# Predictions of a model fitted to DFT for possibly hypothetical materials (not first-principles results)

Calculations on YGe2 (Cmcm) with ML-r2SCAN meta-GGA yield a resistivity ρ at 300 K of 27.9 μΩ·cm. Calculations on Ga2SiTe (I-42d) with ML-HSEsol yield a high-frequency dielectric constant of 11.6. Calculations on Pt(111) in contact with fluorite-type CeO2(110) with ML-r2SCAN+rVV10 with HSE06 band edges yield an n-SBH of 1.20 eV. Calculations on crystalline TiWC2 on amorphous ZrO2 with ML-r2SCAN meta-GGA (remark: a learned potential made the glass) yield a rigid work of separation of 1.63 J m-2. Calculations on the (10-10) ZnNiGa4O8 surface (P63mc) with ML-r2SCAN+U yield a γ_surf of 1.52 J m-2. With ML-r2SCAN meta-GGA, we obtain for PaMnCSb (P4/nmm) an orientation-averaged linear expansion coefficient α(300 K) of 10.4 ppm/°C. Calculations on FrAu2Ca2 (P4/mmm) with ML-r2SCAN meta-GGA yield a shear modulus G of 10.8 GPa. With ML-HSE06 hybrid DFT, we obtain for the (01-11) Ba3SrAs2O9 surface (P-3m1) (from the bulk band edges) a valence band maximum below the vacuum level of 4.86 eV. Calculations on MgBeSn2As4 (I-42m) with ML-r2SCAN+rVV10 yield a hole eff. mass of 0.40 m_e. Calculations on Cs3CoCl5 (I4/mcm) with ML-r2SCAN+U+rVV10 yield an average electron effective mass of 34 m_e. Calculations on the (331) MgCuBi surface (F-43m) with ML-r2SCAN meta-GGA yield a γ_surf of 0.76 J m-2. With ML-r2SCAN with HSE06's shift, we obtain for non-crystalline Hf0.56Al0.44O1.083N0.464 (remark: a learned potential made the glass; this method failed a lab check) an estimated band gap energy by the Tauc method of 3.96 eV. Calculations on a N dopant on an O site (N_O) in Gd8MnGa7O24 (P21/c) with ML-r2SCAN with HSE06 band edges (remark: further charges may be stable) yield an acceptor ionization energy (0/1-) of 1.44 eV. Calculations on non-crystalline Si0.91B0.09O1.303N0.434 with ML-r2SCAN+rVV10 (remark: a learned potential made the glass) yield a ΔEf of -2.36 eV atom⁻¹. Calculations on SrAlCoAg4 (P1) with ML-r2SCAN+rVV10 yield a shear modulus G of 24.8 GPa. With ML-r2SCAN meta-GGA, we obtain for VCrZn4 (I4mm) a bare plasma frequency ωpl of 3.28 eV. Calculations on Cu2Ti3P6TeO24 (R3) with ML-r2SCAN meta-GGA yield a high-frequency dielectric constant of 4.48. With ML-r2SCAN meta-GGA, we obtain for the (001) SrMgSi surface (Pnma) a γ_surf of 0.77 J m-2. With ML-r2SCAN meta-GGA, we obtain for ZrNi2Pt (Cmcm) a bulk modulus of 204 GPa. With ML-r2SCAN+rVV10, we obtain for AuSn(10-11) on hexagonal MoS2(0001) (remark: this method failed a lab check) a work of separation of 0.49 J m-2. Calculations on LaSi2N2 (P-3m1) with ML-r2SCAN+D4 yield an estimated bandgap of 0.00 eV. Calculations on GeAs4S8 (F-43m) with ML-r2SCAN+rVV10 yield an estimated bandgap of 0.89 eV. With ML-RPBE, we obtain for the (130) surface of Mn4GaC2 (Cmcm) a RPBE-calculated hydrogen adsorption energy ΔE_H* of -0.49 eV. Calculations on the V2O5 bilayer with ML-r2SCAN+rVV10 (remark: this method failed a lab check) yield a work of separation of 0.435 J m-2.